Calculated results with some random noise added

crystal	space group	case	theory	remark	result
GaP	F-43m	nitrogen hopping via vacancies, zinc-blende, on P's site, paired with a vacancy of P, charge -1	approximate HSE06	-	migration barrier (in all three dimensions) 2.6 eV
fcc Ni	-	Al_Ni with a neighbouring V_Ni	approximate r2SCAN	-	rate-limiting migration barrier (in all three dimensions) 0.9 eV
BN	-	+1 state of the interstitial Ag atom, zinc-blende	approximate r2SCAN	-	migration barrier (in all three dimensions) 1.26 eV
rhombohedral YOF	-	diffusing Sn interstitials with charge 0	approximate r2SCAN	The r2SCAN search in the smaller supercell gave a path whose top lies 0.5 eV above this path's highest saddle in that same cell; In r2SCAN another form that isn't compact lies up to 0.6 eV below the one that the barrier counts from; In r2SCAN the search met a form with two or more host atoms on other elements' sites, 2.4 eV under the path's top; The lowest form's or the saddle's largest moves, in the smaller cell and then in HSE06, add up to over 0.8 Å, so HSE06's value is less sure	energy barrier for diffusion (excluding formation) (within the (0 0 1) plane) 0.66 eV
Ge	-	H atom at an interstitial site carrying total charge +1, diamond-cubic	approximate r2SCAN	-	migration barrier (in all three dimensions) 0.61 eV
GaN	P63mc	diffusing Au interstitials, q = +1, wurtzite	approximate r2SCAN	-	migration energy (within the (0 0 1) plane) 1.31 eV
Y2O3	-	mobile interstitial Fe carrying total charge +3, bixbyite, unpaired electrons: 5	approximate r2SCAN	-	migration barrier (in all three dimensions) 1.36 eV
BeO	P63mc	H migration by the interstitial mechanism, wurtzite, charge +1	approximate r2SCAN	-	long-range migration barrier (within the (0 0 1) plane) 1.07 eV
BAs	F-43m	-4 state of the Ca_B-V_B pair, zinc-blende	approximate HSE06	The guest and the vacancy have formal charges of one sign, so they may repel, and be kept together only by the definition; The r2SCAN search in 216 sites also met a path whose top is at only about 3.2 eV	kinetic barrier to long-range diffusion (in all three dimensions) 4.07 eV
zircon, ZrSiO4	-	interstitial Sb with charge -1	approximate HSE06	-	hopping barrier for long-range diffusion (along [0 0 1]) 0.24 eV
Al2O3	-	interstitial Pd in the 0 charge state, corundum	approximate r2SCAN	-	migration barrier (within the (0 0 1) plane) 2.27 eV
C	Fd-3m	Cu migration by the interstitial mechanism, diamond-cubic, charge +1	approximate r2SCAN	The lowest form's or the saddle's largest moves, in the smaller cell and then in HSE06, add up to over 0.8 Å, so HSE06's value is less sure	migration energy (in all three dimensions) 0.31 eV
InP	F-43m	Ge on the In site paired with a In vacancy in the -2 charge state, zinc-blende	approximate r2SCAN	-	energy barrier for diffusion (excluding formation) (in all three dimensions) 2.59 eV
rutile SnO2	-	interstitial As atoms with charge +5	approximate HSE06	-	rate-limiting migration barrier (along [0 0 1]) 1.11 eV
bulk 2H-WSe2	-	O atom at an interstitial site carrying total charge 0	approximate r2SCAN	-	migration barrier (within the (0 0 1) plane) 1.91 eV
GaAs	-	Mo(i) [0], zinc-blende	approximate r2SCAN	If the spin changes on the way, to 4 unpaired electrons, the barrier in r2SCAN could be as low as 1.26 eV; If the spin changes on the way, to 4 unpaired electrons, the barrier in HSE06 could be as low as 1.27 eV; If the spin changes on the way, to 2 unpaired electrons, the barrier in r2SCAN in the smaller cell could be as low as 1.69 eV	hopping barrier for long-range diffusion (in all three dimensions) 1.72 eV
HfSiO4	-	P_int^+5, zircon-type	approximate r2SCAN	r2SCAN's barrier changed by -0.31 eV from the smaller supercell to the larger, so it may not be converged in the cell's size; In r2SCAN a form with the displaced host atom further from the guest, or the host further rearranged, lies up to 0.6 eV below the lowest compact form	migration energy (along [0 0 1]) 1.27 eV